Values estimated by a neural network for real and hypothetical materials (not first-principles results)

ML-r2SCAN meta-GGA gives the lithium ytterbium hydride LiYbH3 (space group Pnma, No. 62) an energy of formation of -0.58 eV/atom.

ML-r2SCAN meta-GGA predicts that the (101) facet of Sc5PtGa4 intermetallic (space group P4/mmm, No. 123) has a work function of 3.63 eV.

ML-r2SCAN meta-GGA gives Ti3MnN (space group Pm-3m) a mean linear thermal expansion at 300 K of 7.5 ppm/K.

ML-r²SCAN+U predicts that the cerium palladium fluoride CePdF6 (space group P-1, No. 2) has an estimated band gap of 1.30 eV.